Neural-network predictions

We ran ML-r²SCAN on HfAl2Ag5Pd2 in P1 and found that its estimated band-gap energy (incl. SOC) is 0.00 eV.
When K2Na3NpO5 in No. 186 is calculated with ML-r²SCAN, the estimated band-gap energy (incl. SOC) is 0.93 eV.